Surrogate-model predictions

With ML-DFT (r2SCAN), we obtain for NbCo2Ni(0001) in R-3m a γ_surf of 2.41 J/m2.